Machine-learning estimates, not calculations

We ran estimated HSE06 on a Zr atom occupying a Ga site beside a Ca_Ga substitution in wurtzite GaN and found that its fixed-charge binding energy for Ca_Ga(-1) + Zr_Ga(+1) → Ca_Ga–Zr_Ga(0) is 0.56 eV.

When the Zn_Ga-F_i complex in β-Ga2O3 is calculated with ML-HSE06, the binding energy for Zn_Ga(-1) + F_i(0) → Zn_Ga–F_i(-1) is 0.31 eV.